RuSO4 (P1), (321) surface, from the bulk band edges by ML-r2SCAN -> VBM depth below vacuum 6.05 eV
I2 Te1 W2 (Cmcm, #63) by ML-HSE06 -> estimated band gap 0.85 eV
CaSnO3/NaTaxSb1−xO3 (x = 0.5) heterojunction, strained to LSAT (001) by an ML model of a dielectric-dependent hybrid + SOC (remark: this method failed a lab check) -> conduction band step from CaSnO3 to NaTa0.5Sb0.5O3 0.19 eV
Hg1 Mg3 Te4 (P-43m, #215) by ML-HSE06 -> estimated band gap 1.97 eV
Ba4 Cd6 Mg15 Se25 (C2, #5) by ML-r²SCAN and r²SCAN+rVV10 -> electronic contribution to the dielectric constant 4.99
F3 Li1 Zn1 (P4/mbm, #127) by ML-r2SCAN -> hole effective mass 2.25 m0
PdRh/HfO2 stack by ML-r2SCAN (remark: a learned potential made the glass) -> unrelaxed interfacial separation energy per unit area 1.45 J m⁻²
LaIr2/β-Ga2O3 (-201) Schottky contact by ML-r2SCAN -> interfacial energy -1.30 J m⁻²
monoclinic AlNbO4 (001) with a tetragonal Mo2N (001) overlayer by ML-r²SCAN+rVV10 with HSE06 band edges (remark: this method failed a lab check) -> electron Schottky barrier 0.61 eV
Cu3Co4Ge (P4/mmm), (112) surface by ML-RPBE -> ΔE_H (RPBE) -0.49 eV
bilayer Na2Mn(OH)6 by ML-r²SCAN+rVV10 (remark: this method failed a lab check) -> work of separation W_sep 0.573 J m⁻²
Tl on ZnTe(001) by ML-r2SCAN -> interfacial energy 0.17 J m⁻²
PbTiO3/LaAl0.5Sc0.5O3 on KTaO3(001) by an ML model of a dielectric-dependent hybrid + SOC (remark: this method failed a lab check) -> valence band step from LaAl0.5Sc0.5O3 to PbTiO3 1.14 eV
Mg2 N3 P1 (Cmc2_1, #36), C_N by ML-HSE06 (remark: further charges may be stable) -> charge-state transition level (0/-1) referenced to the VBM 1.51 eV
BeBi on amorphous HfO2 by ML-r2SCAN (remark: a learned potential made the glass) -> unrelaxed interfacial separation energy per unit area 1.58 J m⁻²
Lu0.6Ga0.4O1.5 on a 4H-SiC substrate by ML-r²SCAN with hybrid band edges (remark: a learned potential made the glass; this method failed a lab check) -> conduction band step from 4H-SiC to Lu0.6Ga0.4O1.5 -0.22 eV
amorphous Ge24As15Te61 by ML-r²SCAN with HSE06's shift (remark: a learned potential made the glass; this method failed a lab check) -> estimated E_Tauc 0.62 eV
Ca1 O6 Te1 Ti1 (P312, #149), Br_Te by ML-HSE06 (remark: further charges may be stable) -> charge-state transition level (0/-1) referenced to the VBM 2.27 eV
Au4 Ge3 La2 Sb1 (P-4m2, #115) by ML-r2SCAN -> incompressibility 95 GPa
monolayer GaS on Ta2Se by ML-r²SCAN+rVV10 -> unrelaxed separation energy per unit area 0.28 J m⁻²
TiSb2/O-terminated diamond (111) Schottky contact by ML-r2SCAN -> interfacial energy -4.99 J m⁻²
Ni4B3/GaN (10-10) Schottky contact by ML-r²SCAN with HSE06 band edges (remark: this method failed a lab check) -> electron Schottky barrier 0.87 eV
amorphous As23Ge3Se63S11 by an ML model of a learned potential -> mass density ρ_m 3.96 g/cm^3
Li4SnNiO6 (C2) by ML-r²SCAN+U -> hole effective mass 2.88 m0
La6MoO12 (R-3), neutral Mo vacancy, Mo-rich by ML-r2SCAN -> formation energy E_f 14.47 eV
amorphous Si54La25Al21 oxide by an ML model of a learned potential -> mass density ρ_m 3.46 g/cm^3
trigonal Te (10-10)/tetragonal BiOF (001) stack by ML-r²SCAN+rVV10 with HSE06 band edges -> valence band step from BiOF to Te 2.81 eV
amorphous Hf62Si33Mg5 oxide by ML-r²SCAN+rVV10 (remark: a learned potential made the glass) -> formation energy -3.42 eV/atom
Y2SiO5 (001)–CuZn (110) interface by ML-r²SCAN+rVV10 (remark: this method failed a lab check) -> W_sep 0.93 J m⁻²
Cu2S (P43212), F on S's site by ML-r²SCAN with HSE06 band edges (remark: further charges may be stable) -> charge-state transition level (+1/0) referenced to the VBM 1.37 eV
Ag47 In1 S24 (P2/m, #10), V_Ag^{×}, μ_Ag at the Ag-rich limit by ML-r2SCAN -> formation energy E_f 0.30 eV
Ca3 In6 Mg6 Y2 (P-62m, #189) by ML-r2SCAN -> incompressibility 44.5 GPa